Estimated by a model fitted to DFT

PbSe(100)/CoSb3(110) interface by surrogate r2SCAN+rVV10 => work of separation 0.81 J/m^2
Y2C(0001)/NbPd3(101) interface by surrogate r2SCAN+rVV10 => work of separation 3.19 J/m^2
MnAs(10-11)/Gd2BiO2(101) interface by surrogate r2SCAN+rVV10 => work of separation 1.35 J/m^2
Mg3Sb2(0001)/BiOCl(001) interface by surrogate r2SCAN+rVV10 => work of separation 0.47 J/m^2
Si3N4(0001) (α-silicon nitride type)–Ir(001) interface by surrogate r2SCAN+rVV10 (remark: this method failed its lab check) => work of separation 2.31 J/m^2
Co2B(101)/ScAlN2(110) [wurtzite (10-10)] interface by surrogate r2SCAN+rVV10 (remark: this method failed a lab check: work of separation) => work of separation 2.32 J/m^2
ZrNi3(10-10)/Ta4N5(100) interface by surrogate r2SCAN+rVV10 => work of separation 3.3 J/m^2
Fm-3m PrH2(110) on Pnma CoB(210) by surrogate r2SCAN+rVV10 => work of separation 2.3 J/m^2
Ti(10-10)/NiSb(10-11) interface by surrogate r2SCAN+rVV10 => work of separation 4.08 J/m^2
C2/m TiO(201) on Fm-3m Ag(110) by surrogate r2SCAN+rVV10 => work of separation 1.84 J/m^2
rock salt-type NaF(001)–Al(111) interface by surrogate r2SCAN+rVV10 (remark: this method failed a lab check: a work of adhesion's change between two substrates) => work of separation 0.32 J/m^2
P21/c ZrO2(11-1) on C2/m HgCdO2(100) by surrogate r2SCAN+rVV10 => work of separation 1.37 J/m^2